Neural-network predictions for real and hypothetical materials:

Q: What does ML-r2SCAN with HSE06 band edges give for H at an interstitial site (H_{i}) in SnGe3O8 (Immm, #71) (remark: further charges may be stable)?
A: The donor level (0/+) above Ev is 3.25 eV.

Q: What does ML-r2SCAN, quasi-harmonic to first order give for As4P4O (P4_2/mnm, #136)?
A: The direction-averaged linear expansion coefficient αL(300 K) computed with the r2SCAN functional is 12.3 10⁻⁶/K.

Task: estimate the ML-r2SCAN meta-GGA result for HfSc2P2 (P4/mbm, #127).
Answer: K0 120 GPa

Task: estimate the ML-r2SCAN+rVV10 result for a-InSnGeOx (In:Sn:Ge = 40:36:24) (remark: a learned potential made the glass).
Answer: per-atom formation energy -1.76 eV per atom

Task: estimate the ML-r2SCAN meta-GGA result for a neutral vacant Cu site (VCu) in Sr2YBiCu2O7 (Ima2, #46) (at the Cu-rich extreme).
Answer: ΔEf 1.73 eV

Q: What does ML-r2SCAN+rVV10 give for a Pb(111) contact to 1L arsenene?
A: The unrelaxed work of separation W_sep is 0.41 J/m^2.

Task: estimate the ML-r2SCAN+D3 result for a-Ge–As–S (24 at.% Ge, 14 at.% As and 62 at.% S) (remark: a learned potential made the glass).
Answer: ΔE_form -0.21 eV per atom

Q: What does ML-r2SCAN meta-GGA give for a-Co–B–P (37 at.% Co, 11 at.% B and 52 at.% P) (remark: a learned potential made the glass)?
A: The per-atom formation energy is -0.20 eV per atom.

Task: estimate the ML-r2SCAN meta-GGA result for V3Co5Os3Pd4 (Pmc2_1, #26).
Answer: plasma frequency 2.56 eV

Task: estimate the ML-r2SCAN+rVV10 result for amorphous Ga55Ge27Si18 oxide (remark: a learned potential made the glass).
Answer: volumetric mass density 4.24 g/cm3

Q: What does ML-HSE06 hybrid DFT give for NdRbOS (P4/nmm, #129) (remark: 4f levels left out)?
A: The estimated E_gap is 3.86 eV.

Task: estimate the ML-r2SCAN+rVV10 with HSE06 band edges result for a Ru(0001) contact to 1L Sb2Te3 (remark: this method failed a lab check).
Answer: electron barrier height -0.26 eV

Task: estimate the ML-r2SCAN+rVV10 with HSE06 band edges result for Pt(001) on ZnWO4(010) (wolframite structure).
Answer: electron barrier height 1.19 eV

Task: estimate the ML-r2SCAN+rVV10 result for a-Ge–As–Te (19 at.% Ge, 47 at.% As and 34 at.% Te) (remark: a learned potential made the glass).
Answer: volumetric mass density 5.16 g/cm3

Q: What does ML-r2SCAN meta-GGA give for an Au5Sn contact on Ga2AsP(001)?
A: The interfacial energy γ is 0.39 J/m^2.

Q: What does ML-r2SCAN+U give for TiP2O7 (R3, #146)?
A: The average electron effective mass is 7.8 m_0.